Machine-learning estimates, not calculations

formula & space group & system & method & result \\
\hline
hexagonal La2O3 & P-3m1 & W on La's site next to a vacancy of La & estimated HSE06 hybrid DFT & binding energy (energy released on pairing) for (W$_\text{La}$–V$_\text{La}$)[2-] formed from W$_\text{La}$[1+] + V$_\text{La}$[3-] 0.67 eV \\
cubic carbon & Fd-3m, cubic & beryllium interstitial paired with the fluorine interstitial (Be$_\text{i}$–F$_\text{i}$) & ML-estimated HSE06 hybrid DFT & binding energy (energy released on pairing) for (Be$_\text{i}$–F$_\text{i}$)[0] formed from Be$_\text{i}$[1+] + F$_\text{i}$[1-] 1.92 eV \\
monoclinic HZO & Pc, monoclinic & antimony dopant on a zirconium site paired with a tungsten dopant on a hafnium site (SbZr–WHf), ordered alloy structure & ML-predicted HSE06 hybrid DFT & binding energy (energy released on pairing) for (Sb$_\text{Zr}$–W$_\text{Hf}$)[3+] formed from Sb$_\text{Zr}$[1+] + W$_\text{Hf}$[2+] 0.01 eV \\
zinc-blende GaAs & F-43m & Al on Ga's site next to interstitial N & ML-predicted HSE06 hybrid DFT & binding energy (energy released on pairing) for (Al$_\text{Ga}$–N$_\text{i}$)[0] formed from Al$_\text{Ga}$[0] + N$_\text{i}$[0] 0.33 eV \\
monoclinic gallium oxide & - & oxygen vacancy paired with the chromium interstitial (V$_\text{O}$–Cr$_\text{i}$) & ML-estimated HSE06 hybrid DFT & binding energy (energy released on pairing) for (V$_\text{O}$–Cr$_\text{i}$)[5+] formed from V$_\text{O}$[2+] + Cr$_\text{i}$[3+] -1.51 eV \\
baddeleyite-type hafnium oxide & - & niobium dopant on a hafnium site paired with a tantalum dopant on a hafnium site (NbHf–TaHf) & ML-estimated HSE06 hybrid DFT & binding energy (energy released on pairing) for neutral defects 0.37 eV \\
bixbyite indium oxide & Ia-3, cubic & copper dopant on an indium site paired with indium on the oxygen site (CuIn–InO) & surrogate HSE06 hybrid DFT & binding energy (energy released on pairing) for Fermi level at the host's own trapped hole's level 2.53 eV \\
InGaZnO4 & P2/m & As on O's site next to a vacancy of Ga, an ordered alloy & surrogate HSE06 hybrid DFT & binding energy (energy released on pairing) for neutral defects 5.57 eV \\
wurtzite aluminum nitride & - & sulfur dopant on a nitrogen site paired with the manganese interstitial (S$_\text{N}$–Mn$_\text{i}$) & ML-estimated HSE06 hybrid DFT & binding energy (energy released on pairing) for (S$_\text{N}$–Mn$_\text{i}$)[1+] formed from S$_\text{N}$[1+] + Mn$_\text{i}$[0] 0.1 eV \\
c-silicon & - & substitutional silver impurity paired with a substitutional tellurium impurity (AgSi–TeSi) & surrogate HSE06 hybrid DFT & binding energy (energy released on pairing) for (Ag$_\text{Si}$–Te$_\text{Si}$)[2+] formed from Ag$_\text{Si}$[0] + Te$_\text{Si}$[2+] 0.98 eV \\
h-BN & P63/mmc & Fe on B's site next to interstitial Be & ML-estimated HSE06 hybrid DFT & binding energy (energy released on pairing) for (Fe$_\text{B}$–Be$_\text{i}$)[1-] formed from Fe$_\text{B}$[1-] + Be$_\text{i}$[0] 1.4 eV \\
cubic boron arsenide & - & carbon dopant on an arsenic site paired with the potassium interstitial (C$_\text{As}$–K$_\text{i}$) & estimated HSE06 hybrid DFT & binding energy (energy released on pairing) for Fermi level at the valence band maximum 0.71 eV \\
baddeleyite (zirconia) & - & lanthanum dopant on a zirconium site paired with the iron interstitial (La$_\text{Zr}$–Fe$_\text{i}$) & surrogate HSE06 hybrid DFT & binding energy (energy released on pairing) for (La$_\text{Zr}$–Fe$_\text{i}$)[3+] formed from La$_\text{Zr}$[0] + Fe$_\text{i}$[3+] 0.51 eV \\
rutile SnO2 & P42/mnm & Ge on Sn's site next to interstitial N & ML-HSE06 hybrid DFT & binding energy (energy released on pairing) for neutral defects 0.33 eV \\
β-Si3N4 & P63/m & Ag on Si's site next to interstitial C & ML-HSE06 hybrid DFT & binding energy (energy released on pairing) for (Ag$_\text{Si}$–C$_\text{i}$)[1+] formed from Ag$_\text{Si}$[0] + C$_\text{i}$[1+] 2.71 eV \\
zinc-blende cadmium telluride & F-43m, cubic & nitrogen dopant on a tellurium site paired with a silicon dopant on a tellurium site (NTe–SiTe) & estimated HSE06 hybrid DFT & binding energy (energy released on pairing) for (N$_\text{Te}$–Si$_\text{Te}$)[3-] formed from N$_\text{Te}$[1-] + Si$_\text{Te}$[2-] -0.38 eV \\
4H-silicon carbide & P6$_{3}$mc, hexagonal & chlorine dopant on a carbon site paired with the copper interstitial (Cl$_\text{C}$–Cu$_\text{i}$) & estimated HSE06 hybrid DFT & binding energy (energy released on pairing) for (Cl$_\text{C}$–Cu$_\text{i}$)[1+] formed from Cl$_\text{C}$[0] + Cu$_\text{i}$[1+] 1.44 eV \\
2H-tungsten diselenide & P6$_{3}$/mmc, hexagonal & gallium dopant on a tungsten site paired with a hafnium dopant on a tungsten site (GaW–HfW) & surrogate HSE06 hybrid DFT & binding energy (energy released on pairing) for (Ga$_\text{W}$–Hf$_\text{W}$)[3-] formed from Ga$_\text{W}$[1-] + Hf$_\text{W}$[2-] -0.56 eV \\
wurtzite beryllium oxide & P6$_{3}$mc, hexagonal & germanium dopant on a beryllium site paired with a tungsten dopant on a beryllium site (GeBe–WBe) & ML-estimated HSE06 hybrid DFT & binding energy (energy released on pairing) for (Ge$_\text{Be}$–W$_\text{Be}$)[2+] formed from Ge$_\text{Be}$[0] + W$_\text{Be}$[2+] 0.47 eV \\
tetragonal hafnium silicate & I4$_{1}$/amd, tetragonal & iron dopant on a hafnium site paired with a phosphorus dopant on an oxygen site (FeHf–PO) & estimated HSE06 hybrid DFT & binding energy (energy released on pairing) for (Fe$_\text{Hf}$–P$_\text{O}$)[2+] formed from Fe$_\text{Hf}$[1-] + P$_\text{O}$[3+] 3.03 eV \\
zinc-blende indium phosphide & F-43m, cubic & oxygen dopant on a phosphorus site paired with a zirconium dopant on an indium site (OP–ZrIn) & estimated HSE06 hybrid DFT & binding energy (energy released on pairing) for Fermi level in the middle of the gap -0.09 eV \\
ceria (CeO2) & Fm-3m & N on O's site next to Te on O's site & estimated HSE06 hybrid DFT & binding energy (energy released on pairing) for neutral defects 0.76 eV \\
Si2N2O & Cmc21 & B on Si's site next to Cu on Si's site & surrogate HSE06 hybrid DFT & binding energy (energy released on pairing) for Fermi level in the middle of the gap -0.74 eV \\
C-type scandium oxide & - & beryllium dopant on a scandium site paired with a nitrogen dopant on an oxygen site (BeSc–NO) & surrogate HSE06 hybrid DFT & binding energy (energy released on pairing) for (Be$_\text{Sc}$–N$_\text{O}$)[1-] formed from Be$_\text{Sc}$[1-] + N$_\text{O}$[0] 0.44 eV \\